Estimated by a model fitted to DFT

formula  method  remark  work of separation [J/m²]
LaGa<sub>2</sub>(10-11) (P6/mmm)/NiAs(10-10) (P6<sub>3</sub>/mmc)  ML-predicted r2SCAN+rVV10  -  1.88
SrAs(10-10) (P-62m)/CaHI(001) (P4/nmm)  ML-predicted r2SCAN+rVV10  -  0.33
InGaSb<sub>2</sub>(001) (P-4m2) [zincblende (100)]/ZnRh<sub>2</sub>O<sub>4</sub>(100) (Fd-3m)  ML-predicted r2SCAN+rVV10  -  2.23
PtSb(10-10) (P6<sub>3</sub>/mmc)/RbAu(100) (Pm-3m)  ML-predicted r2SCAN+rVV10  this method failed a lab check: work of separation  0.99
Zn(0001) (P6<sub>3</sub>/mmc)/BaB<sub>2</sub>Se<sub>6</sub>(001) (Cmce)  ML-predicted r2SCAN+rVV10  this method failed a lab check: work of separation  0.38
Pt<sub>2</sub>Si(112) (I4/mmm)/K<sub>2</sub>SO<sub>4</sub>(100) (Pnma)  ML-predicted r2SCAN+rVV10  this method failed a lab check: work of separation  0.34
RuO<sub>2</sub>(110) (P4<sub>2</sub>/mnm)/ZrSe<sub>3</sub>(001) (P2<sub>1</sub>/m)  ML-predicted r2SCAN+rVV10  this method failed a lab check: work of separation  0.42
Nb<sub>5</sub>B<sub>6</sub>(010) (Cmmm)/HfB<sub>2</sub>(10-11) (P6/mmm)  ML-predicted r2SCAN+rVV10  -  4.12
P31c Si3N4(10-10) on Pnma CaTiO3(001)  ML-predicted r2SCAN+rVV10  -  3.32
Pd(001)/YB<sub>2</sub>(10−11)  ML-predicted r2SCAN+rVV10  this method has passed no lab check, and failed one on pairs that react  3.83
InBr(010) (Cmcm)/CaS(100) (Fm-3m)  ML-predicted r2SCAN+rVV10  -  0.38
RhTe(10-11) (P6<sub>3</sub>/mmc)/CoPt(101) (P4/mmm)  ML-predicted r2SCAN+rVV10  -  1.95
SmRh(100) (Pm-3m)/Ir<sub>2</sub>P(111) (Fm-3m)  ML-predicted r2SCAN+rVV10  -  4.18
Ce(111) on NiGe(011) (MnP structure)  ML-predicted r2SCAN+rVV10  this method has passed no lab check, and failed one on pairs that react  3.1
TaRu(101) (P4/mmm)/NbRu(110) (P4/mmm)  ML-predicted r2SCAN+rVV10  -  4.9
Fm-3m Ca(111) on P-6c2 BaTiSi3O9(0001)  ML-predicted r2SCAN+rVV10  this method failed a lab check: work of separation  1.71